Estimates, from a fitted model

For each compound: ML-estimated heat conductivity [W/m·K]; ML-estimated Debye temperature [kelvins]; ML-estimated heat of formation [eV atom⁻¹]; ML-estimated bulk modulus B [GPa]
Nd₃KBr₁₀, 0.436 161 -2.23 24.5
Cs0.9K0.1Cl, 0.65 165 -2.29 17.8
HgSe₀.₃S₀.₇, 0.77 155 -0.23 57
ReKS₄ (No. 88), 1.92 168 -0.66 16.5
HgSF₈, 0.82 155 -1.74 15.8
Ca5In2As6, 1.47 272 -1.02 51
MgV₀.₉P₀.₁N₂Fe₀.₀₂O₀.₀₃, 7.8 629 -1.13 148
Pr2IrO5, 2.89 355 -2.67 151
Lu₆Te₁₅Cd₅Hg, 0.80 157 -1.01 37.2
CoLi₂Na₆S₅, 1.80 344 -1.22 34.7
InCO₃ (No. 167), 5.4 411 -1.64 99
GaRbSe₂, 1.47 174 -1.12 23.8
Fe2Ru3O8, 8.9 504 -1.33 235
Te3NiSn, 1.98 170 -0.23 35.3
Ca6In2Mn2Te2O19, 1.72 511 -2.40 156
ReOSe, 11.8 341 -0.93 146
Ca₂Li₂S₃O₁₂, 1.93 438 -2.32 50.0
Ho₀.₄Dy₀.₆Cl₃, 1.08 188 -2.59 27.3
PtRb₃Br₅, 0.60 123 -1.47 12.2
chromium diarsenide, 6.4 431 -0.22 121
EuCoSi0.85Ge0.15, 3.62 259 -0.60 72
BiNaCO₃I₂, 0.93 163 -1.25 23.0
Zr₂Ba₃O₇, 2.33 456 -3.56 130
RbBa₅Te₆, 1.59 154 -1.87 27.2
Fe₀.₉₈Ni₀.₀₂Se, 4.34 204 -0.35 32.1
Sc₄K₁₄O₁₃, 2.12 335 -2.27 45.8
CsTbSe2, 1.58 203 -1.99 38.7
SnNiSe, 8.6 277 -0.40 98
Tl₉SbS₆, 0.384 112 -0.35 20.7
CoTiGe, 4.34 429 -0.63 168
rubidium calcium bromide, 0.85 161 -2.29 17.7
PbCs₄S₄, 0.50 124 -1.13 15.0